# Machine-learning estimates (not calculations)

* Rh(100)/single-layer InSe: ML-r2SCAN+rVV10 unrelaxed work of separation W_sep 1.89 J/m²
* non-crystalline Y2O3-SiO2-ZrO2 (36.1 mol% Y2O3 and 25.9 mol% ZrO2, balance SiO2): ML-DFT-r2SCAN (remark: a learned potential made the glass) static relative permittivity ε_r 15.1
* cubic Al1 B3 C3 (Fm-3): ML-DFT-r2SCAN G 136 GPa
* AgVS2 (P63/mmc): ML-DFT-r2SCAN estimated E_gap 0.13 eV
* BiMgCoO5 (P21/c), interstitial O: ML-DD-RSH-CAM (remark: further charges may be stable) transition level ε(+1/0) measured from the VBM 2.14 eV
* R-3m Bi3Se4(0001) on P-1 HfZrO4(110) [baddeleyite (110)], fit 4: ML-r2SCAN+rVV10 (remark: this method failed a lab check) work of separation per unit area 0.48 J/m²
* rhombohedral As2 Ca1 Te4 (R-3m): ML-r2SCAN+rVV10 G 21.5 GPa
* PdGa5/CdTe(001) interface: ML-DFT-r2SCAN interfacial energy 0.37 J/m²